Estimates, from a fitted model

For each compound: ML-estimated band gap [eV]; ML-estimated highest phonon frequency ω_max [meV]
In₂FeS₃.₃Se₀.₇: 1.30, 45
NaIn₂.₁Al₀.₉Se₅: 2.48, 47
Sr₆S₅Se: 4.02, 28
Cl0.2I0.8: 1.40, 33
Na0.98Li0.02ClO4: 7.76, 140
Cd₂BiV₀.₇₅As₀.₂₅O₆: 2.81, 110
TaS2.75O0.25: 0.98, 79
GeSb: 0.63, 26
Sc0.97Zr0.03PdSb: 0.27, 28
Rb₆Ce₃Sn₂Cl₂₂: 3.08, 36
GaTe₀.₄₃Se₀.₅₇: 1.74, 38
GaSb₀.₁₇As₀.₈₃: 0.99, 33
LiZn₂Ga₀.₉Fe₀.₁O₄: 3.64, 83
TaZnO₂N: 2.77, 100
Pb₅O₂F₆: 4.13, 63
Cd₀.₉₉Zn₀.₀₁S: 2.45, 36
HfH₇C₉Br₂: 2.85, 430
Pb₀.₉Sn₀.₁S: 0.51, 14
K₂CdBr₂N₂O₁₂: 4.52, 150
CsV₀.₀₆P₀.₉₄PbO₄: 3.91, 140
EuSbO4: 3.71, 93
Bi₀.₃GaP₀.₇: 0.94, 45
Mg₂Ta₂Te₄O₁₅: 3.95, 110
Ca₀.₂Mg₂.₈N₂: 3.14, 78